We used a machine-learned model to estimate what the named method would give for every value below; these are not calculations or measurements. Some random noise has been added.

The table lists the estimated HSE06 neutral complex binding energy for the 1NN complex of an adsorbed C atom with the N adatom in 1L MoTe2 as 1.89 eV.
For reference, the estimated HSE06 binding energy for neutral pair from neutral constituents (positive if bound) for a complex of a Bi substitutional on C and a vanadium substitutional on Si in 4H-SiC (P63mc) is about 1.2 eV.
What does estimated HSE06 give for the pair binding energy (energy cost of separating the pair) for neutral pair from neutral constituents of a N dopant on a S site adjacent to a P dopant on a S site in zinc-blende ZnS (F-43m, cubic)? about 0.9 eV.
When P on C's site next to W on Si's site in 4H-SiC (P63mc) is treated with estimated HSE06, the binding energy (positive if they attract) (between neutral defects) is 2.6 eV.
Using estimated HSE06, we find that the complex binding energy for neutral pair from neutral constituents (energy cost of separating the pair) for Bi on O's site next to S on O's site in anatase TiO2 (I41/amd) is 0.98 eV.
For reference, the estimated HSE06 defect-defect binding energy for a single C atom replacing Se and the La-on-W substitution side by side in 1L WSe2 (remark: all defects neutral) is 0.8 eV.
In the case of carbon on the oxygen site neighboring selenium on the oxygen site (CO–SeO) in cubic scandium oxide (Ia-3), the binding energy (neutral pair from neutral constituents, positive if bound) from estimated HSE06 is 2.0 eV.
Within the estimated HSE06 approximation, the association energy for neutral pair from neutral constituents (energy cost of separating the pair) for Cl on P's site next to interstitial S in zinc-blende InP (F-43m) takes the value 1.9 eV.
The estimated HSE06 data give the binding energy (cost of moving the two defects far apart, all species neutral) for substitutional Co on the Te site directly beside the Mo monovacancy in 1L MoTe2 as 2.0 eV.
